Estimated by a model fitted to DFT

[estimated r²SCAN+rVV10] trigonal SrZn2P2(10-11) with a cubic LuPd(110) overlayer (remark: this method failed a lab check: work of separation): ideal work of separation (W_sep) = 1.33 J/m2
[estimated r²SCAN+rVV10] cubic Cs2PbCl6(100) with an orthorhombic Sb2S3(100) overlayer: ideal work of separation (W_sep) = 0.15 J/m2
[estimated r²SCAN+rVV10] Fd-3m LiZn(110) on Fm-3m Pt(111): ideal work of separation (W_sep) = 3.96 J/m2
[estimated r²SCAN+rVV10] cubic K2Se(111) with a cubic NdMg2(111) overlayer (remark: this method failed a lab check: work of separation): ideal work of separation (W_sep) = 0.49 J/m2
[estimated r²SCAN+rVV10] monoclinic Ir4Si5(001) with an orthorhombic Mo2C(101) overlayer: ideal work of separation (W_sep) = 4.52 J/m2
[estimated r²SCAN+rVV10] cubic C(110) with a cubic LuIr2(110) overlayer (remark: this method failed a lab check: work of separation): ideal work of separation (W_sep) = 4.56 J/m2
[estimated r²SCAN+rVV10] tetragonal In(101) with a trigonal Ta2C(0001) overlayer: ideal work of separation (W_sep) = 3.27 J/m2
[estimated r²SCAN+rVV10] orthorhombic LaScO3(001) with an orthorhombic ZrSi2(021) overlayer (remark: this method failed a lab check: work of separation): ideal work of separation (W_sep) = 1.35 J/m2
[estimated r²SCAN+rVV10] hexagonal MnTe(10-12) with a cubic MgS(100) overlayer: ideal work of separation (W_sep) = 0.36 J/m2
[estimated r²SCAN+rVV10] rhombohedral TlBiS2(0001) with a tetragonal LaOCl(001) overlayer: ideal work of separation (W_sep) = 0.22 J/m2
[estimated r²SCAN+rVV10] cubic HfIr3(110) with a tetragonal Hf5Te4(110) overlayer: ideal work of separation (W_sep) = 3.17 J/m2
[estimated r²SCAN+rVV10] FeB-type TiSi(001) covered by Rh(001) (remark: this method has passed no lab check, and failed one on pairs that react): separation work = 4.81 J/m2
[estimated r²SCAN+rVV10] tetragonal WSi2(001) with a hexagonal NbSi2(10-10) overlayer: ideal work of separation (W_sep) = 3.4 J/m2
[estimated r²SCAN+rVV10] Fm-3m CoSi2(111) on P63/mmc Tb(0001): ideal work of separation (W_sep) = 4 J/m2
[estimated r²SCAN+rVV10] tetragonal CaGeN2(001) with a cubic Cu3Au(110) overlayer (remark: this method failed a lab check: work of separation): ideal work of separation (W_sep) = 1.98 J/m2
[estimated r²SCAN+rVV10] trigonal MgI2(0001) with a rhombohedral YOF(0001) overlayer: ideal work of separation (W_sep) = 0.21 J/m2